Surrogate-model predictions

| compound | theory | remark | work of separation [J/m²] |
|---|---|---|---|
| Immm Ti3B4(001) on Pm-3m ThRh3(100) | surrogate r2SCAN+rVV10 | - | 5.4 |
| P2₁2₁2 Pd₇Se₄(110) on a P-3m1 MgO₂H₂(0001) substrate | surrogate r2SCAN+rVV10 | this method failed a lab check: work of separation | 0.5 |
| I4₁/amd Sn(101) on a R-3m Ti₈C₅(01-15) substrate | surrogate r2SCAN+rVV10 | - | 2.7 |
| Pm-3m SrZrO₃(100) on a Pna2₁ BiInO₃(110) substrate | surrogate r2SCAN+rVV10 | - | 1.5 |